Neural-network predictions for materials that may not exist (not simulated directly):

| compound | symmetry | case | method | result |
|---|---|---|---|---|
| La$_{2}$AuAl$_{3}$(11$\bar{2}$0) | P6$_{3}$/mmc | - | ML-DFT-r2SCAN | H$_{2}$O adsorption energy using the regularized-restored SCAN (r²SCAN) functional -0.85 eV |
| Sc$_{2}$NiAs(001) | Amm2 | - | an ML model of the study of adsorption in HSE06 (starting from r2SCAN's structures) | adsorption energy E$_{ads}$ of OH calculated with the HSE06 hybrid functional -1.96 eV |
| Au$_{3}$Sn(10$\bar{1}$0) | P6$_{3}$/mmc | - | ML-RPBE | RPBE-calculated adsorption energy E$_{ads}$ for OH 0.61 eV |
| PtScAs | R-3m | (10-17) surface | an ML model of the study of adsorption in HSE06 (starting from r2SCAN's structures) | hydrogen adsorption energy calculated with the HSE06 hybrid functional -0.52 eV |
| LiFeP | P4/nmm | (102) surface | ML-RPBE | DFT (RPBE) adsorption energy for H* 0.10 eV |
| CeB$_{2}$C(0001) | R$\bar{3}$m | - | an ML model of the study of adsorption in HSE06+D4 (starting from r2SCAN's structures) | ΔE$_{ads}$(CO) at the HSE06-D4 level -2.24 eV |
| DyInO3 | R-3 | (21-31) surface | an ML model of the study of adsorption in HSE06+D4 (starting from r2SCAN's structures) | ΔE$_{ads}$(OH) at the HSE06-D4 level 0.76 eV |
| CsTlRuBr6 | P312 | (10-12) surface | an ML model of the study of adsorption in HSE06 (starting from r2SCAN's structures) | oxygen adsorption energy calculated with the HSE06 hybrid functional 2.31 eV |
| Zn$_{5}$Te$_{4}$S(01$\bar{1}$1) | P3m1 | - | an ML model of the study of adsorption in HSE06 (starting from r2SCAN+rVV10's structures) | oxygen adsorption energy calculated with the HSE06 hybrid functional 1.81 eV |
| MnMg2Bi2 | P-3m1 | (0001) surface | ML-RPBE | RPBE-calculated adsorption energy E$_{ads}$ for CO -0.44 eV |
| Mg$_{3}$PdAl$_{3}$(110) | I4mm | - | ML-DFT-r2SCAN | energy of chlorine adsorption with the regularized-restored SCAN (r²SCAN) functional -2.02 eV |
| MnMg$_{2}$Pt$_{5}$(114) | I4/mmm | - | ML-RPBE | RPBE-calculated adsorption energy E$_{ads}$ for OH -0.16 eV |